In place of calculations or measurements, all entries below give a machine-learned model's estimate of what the named method would yield. Some random noise has been added.

ML-predicted DFT (r2SCAN) puts the relaxed work of adhesion for an interface holding S at 4.4 atoms per nm² between Ta(110) and LiYF4(101) (scheelite structure) (remark: not checked against measurements) at 0.5 J/m^2.
The value we adopt for the ML-predicted DFT (r2SCAN) segregation energy per dopant atom of the F interstitial at the Si(100) face beneath a layer of amorphous Sc0.6La0.4O1.5 (remark: an idealized interface; a learned potential made the glass) is -2.0 eV.
For a Cl-on-C substitution next to Au at an interstitial site in 4H-silicon carbide, the binding energy of the complex for neutral pair from neutral constituents (positive = bound) expected from ML-predicted hybrid DFT (HSE06) is about 1.75 eV.
The ML-predicted DFT (r2SCAN) functional places the relaxed film-substrate work of separation for Ta-terminated Ta2B(001) (CuAl2 structure) covered first with C impurities at 1.4e15 cm⁻² and then with Sc(0001) (remark: not checked against measurements) at 3.6 J/m^2.
The ML-predicted hybrid DFT (HSE06) value of the pair binding energy (positive if bound) for neutral defects for Ag on Ge's site next to Bi on Ge's site in zinc-blende SiGe (F-43m, an ordered alloy) is about 1.3 eV.
The dopant segregation energy (positive if the dopant prefers the semiconductor interior to every interface site) for Zr5Ge3 on Ge(111) with the Si_Ge substitutional defect at the interface (remark: an idealized interface), according to ML-predicted DFT (r2SCAN), is about -0.2 eV.
Using ML-predicted hybrid DFT (HSE06), we find that the binding energy (cost of moving the two defects far apart, all species neutral) for the nearest-neighbour configuration of Be occupying one W site and the V_W defect in WSe2 monolayer is about 0.8 eV.
